Within ML-HSE06 with spin-orbit coupling where it matters, over all directions, Zn2GaPN4 in I-4 is found to have an electron effective mass of 0.32 m_e.
Within ML-DFT-r2SCAN, Gd5Bi3O12 in Im-3m is found to have an electron effective mass of 1.68 m_e.
CsCaO3 in No. 146 was studied in ML-DFT-r2SCAN, where its electron effective mass equals 2.74 m_e.
LiNbZnSi3O10 in No. 9 was studied in ML-DFT-r2SCAN, where its electron effective mass equals 5.8 m_e.
La3YTi4O14 in R-3m was studied in ML-DFT-r2SCAN, where its electron effective mass equals 1.62 m_e.
Within ML-r2SCAN+rVV10, Be2LaAgSe4 in No. 10 is found to have an electron effective mass of 0.61 m_e.
Within ML-r2SCAN+rVV10, ZnGe2Se4 in No. 5 is found to have an electron effective mass of 0.42 m_e.
Within ML-r2SCAN+rVV10, Na(NH3)At in No. 2 is found to have an electron effective mass of 0.31 m_e.